ML estimates for known or invented materials:

crystal & space group & case & method & result \\
\hline
glassy Sb39S31As27Se3 & - & - & an ML model of a learned potential & density ρ 4.69 g/cm³ \\
MnCrSbW & P1 & (212) surface & ML-r2SCAN+rVV10 & vacuum work function 4.29 eV \\